Estimates, from a fitted model

For each compound: ML-estimated fundamental gap [electron volts]; ML-estimated bulk modulus K [GPa]; ML-estimated melting point [kelvins]; ML-estimated Debye temperature Θ_D [K]
NiC1.7Ti0.3S2N2 | 2.07 22.1 760 273
Ga0.96In0.04N | 3.10 194 2200 613
BaTiN2 | 1.64 104 2000 381
tetragonal La₀.₆₂Bi₀.₃₈ZnAsO [No. 129] | 0.60 70 1400 249
Ag₁.₄K₀.₆ZnGeTe₄ | 0.70 27.5 890 160
MgTi₂V₀.₈P₁.₂O₁₀ | 2.92 109 1500 564
thallium copper bromide Tl₀.₉₂Cu₀.₀₈Br | 2.43 19.5 640 115
NaIn(ZrS₃)₂ | 1.94 38.7 1400 255
Al0.02Si2.98N4 | 5.24 259 2300 974
SmRb3As2S8 | 2.25 18.3 950 183
KSbZr₂Te₆ | 0.61 23.4 1200 157
Hf₀.₃Zr₀.₇SiO₄ | 6.98 232 2200 669
BaTa₁.₉₈P₀.₀₂V₂O₁₁ | 2.41 67 1700 350
ZnPO3F | 6.48 42.8 960 375
barium chromium manganese oxide Ba₂CrMnO₆ | 1.10 118 1800 398
zinc hafnium nitride ZnHfN₂ | 2.69 187 2100 412
chalcopyrite BeSnP₂ | 1.63 80 1400 440
Bi₃Se₂H₀.₀₂N₀.₉₈O₁₁ | 3.61 50.1 890 226
Bi₀.₄₆Sb₁.₅₄Se₂.₉₆S₀.₀₄ | 0.97 34.1 880 173
aluminum indium boride Al₀.₉₇In₀.₀₃B₁₂ | 1.84 198 1800 1118
LaAg(CO3)2 | 4.40 73 1100 321
RbZnAsSe3 | 1.88 18.8 840 167
Cs₂Zn(SnSe₃)₂ | 2.03 17.0 980 147
Te₂Fe₀.₉₅Co₀.₀₅ | 0.30 86 1300 329
YAg₃P₂Se₈ | 1.87 32.9 970 175
NaSc₃MnTe₂Se₄ | 1.25 48.8 1500 233
yttrium indium oxide Y₁.₇In₀.₃O₃ | 5.03 149 2400 468
Sn₀.₂₈Te₀.₅₂Pb₀.₄₈Se₀.₇₂ | 0.41 33.0 910 149
Ag₆PSe₅Nb | 1.32 45.3 1000 161
Ba₂AlSbSe₅ | 2.07 39.2 1200 198
neodymium samarium scandium oxide Nd₀.₇Sm₀.₃ScO₃ | 5.41 172 2300 514
IKO₆Si | 4.23 57 1100 386